Estimated by a model fitted to DFT

monoclinic HfO2 (P21/c), complex of one Se atom in place of a host O atom and F at a site normally held by O at nearest-neighbour separation
functional: ML-predicted HSE06
remark: shallow levels aren't counted
thermodynamic +1/-1 level above the valence band: 5.29 eV

hafnon (HfSiO4), nearest-neighbor pair of a F_i interstitial and a chlorine atom at an interstitial site
functional: ML-HSE06
remark: shallow levels aren't counted
E(-1/-2) − E_VBM: 4.29 eV

litharge-type SnO, germanium at a tin site next to interstitial manganese
functional: ML-estimated HSE06
remark: shallow levels aren't counted
ε(+2/+1) − E_V: 0.47 eV

β-Si3N4, O interstitial adjacent to a single Fe atom replacing Si
functional: ML-HSE06
remark: shallow levels aren't counted
thermodynamic -2/-3 level above the valence band: 3.34 eV

B3 AlAs, first-neighbour pair formed by a single La atom replacing Al and a single Be atom replacing Al
functional: estimated HSE06
remark: shallow levels aren't counted
0/-1 thermodynamic level (from VBM): 0.09 eV

4H-SiC, N interstitial and Au at a site normally held by Si side by side
functional: ML-HSE06
remark: shallow levels aren't counted
energy of the -2/-3 transition above the valence band top: 3.03 eV

rutile GeO2 (P42/mnm), Lu on the Ge sublattice and Zn at a site normally held by Ge side by side
functional: estimated HSE06
remark: shallow levels aren't counted
ε(-1/-2) − E_V: 1.48 eV

zinc-blende ZnS, molybdenum atom occupying a zinc site paired with a V_S vacancy
functional: surrogate HSE06
remark: shallow levels aren't counted
transition level above valence band (+1/0): 1.69 eV

wurtzite GaN, nearest-neighbour pair of interstitial H and the La-on-Ga substitution
functional: ML-predicted HSE06
remark: shallow levels aren't counted
ε(+1/-1) above the valence band maximum: 2.93 eV

α-Al2O3, S on O's site next to Ti on Al's site
functional: ML-estimated HSE06
remark: shallow levels aren't counted
+3/+1 level relative to the VBM: 1.17 eV

baddeleyite (ZrO2), nearest-neighbor pair of interstitial cobalt and yttrium replacing a zirconium atom
functional: ML-predicted HSE06
remark: shallow levels aren't counted
0/-1 ionization level above the VBM: 4.15 eV

wurtzite AlN, one O atom in place of a host N atom next to Re substituting for Al
functional: surrogate HSE06
remark: shallow levels aren't counted
location of ε(0/-1) above the valence band edge: 4.92 eV